F6 Ge2 Sr1 in C2/m was studied in ML-r2SCAN+rVV10, where its estimated bandgap energy equals 4.33 eV.
MgTi3Fe2 in I41/a was studied in ML-r²SCAN, where its estimated bandgap energy equals 0.00 eV.